formula; space group; case; theory; remark; result
Ta₄Ti₉₆ metallic glass; -; -; ML-DFT (r2SCAN); a learned potential made the glass; density 5.10 g/cm³
film of B2 YAg(100) on orthorhombic As₂O₅(100); -; -; ML-r²SCAN+rVV10; this method failed a lab check; work of separation 6.42 J/m²
MnAs2Se4; C2/m; (100) surface; ML-r²SCAN+rVV10; -; ionization potential 4.86 eV
monoclinic SrAgF₄; C2/c; -; ML-r²SCAN+rVV10; -; mean lattice thermal conductivity with one isotope of each element at 300 K by the Boltzmann equation in r2SCAN 2.91 W/(m K)
CoAl(110) on PbF2(110) (fluorite structure); -; -; ML-r²SCAN+rVV10 with HSE06 band edges; -; electron barrier 2.25 eV
hexagonal Zr₂UZn₃Pt₃; P6₃/mmc; -; ML-DFT (r2SCAN); -; bulk modulus 144 GPa
monoclinic Pr₂CoPtO₆; P2₁/c; (100)-oriented surface, from the bulk band edges; ML-r²SCAN+U; 4f levels left out; ionization potential 4.86 eV
triclinic Na₂Mn₂Bi₁₇W₃C₃₄O₄; P1; V_{C}⁰ center, under carbon-rich conditions; ML-r²SCAN+U; -; defect formation energy 1.32 eV
hexagonal NdPdCu; P6̄2m; -; ML-DFT (r2SCAN); -; shear modulus 26.1 GPa
cubic Cs₂HgSe; Fm3̄m; (311)-oriented surface, from the bulk band edges; ML-r²SCAN+rVV10; -; ionization potential 3.35 eV
tetragonal GeTiO₄; I4̄; (100)-oriented surface; an ML model of the study of adsorption in HSE06 (starting from r²SCAN's structures); -; adsorption energy of NH3 by HSE06 -1.37 eV
rhombohedral Ba₄HfTi₃(BO₃)₈; R3̄c; -; ML-r²SCAN+rVV10; -; estimated band gap 3.16 eV
a-Zn₀.₄₄P₀.₃₇Hf₀.₁₃In₀.₀₆O₁.₇₁₅; -; -; ML-r²SCAN+rVV10; a learned potential made the glass; formation energy -2.40 eV/atom
cubic Fe₃O₄(100)/tetragonal CdZnTe₂(100) [zincblende (110)]; -; -; ML-r²SCAN+rVV10 with HSE06 band edges; this method failed a lab check; electron barrier 0.63 eV
Pt3Tc on amorphous Al2O3 with 4.5 O/nm² between them; -; -; ML-DFT (r2SCAN); a learned potential made the glass; unrelaxed work of separation 1.99 J/m²
orthorhombic ScIr; Cmcm; (001)-oriented surface; ML-DFT (r2SCAN); -; work function 4.01 eV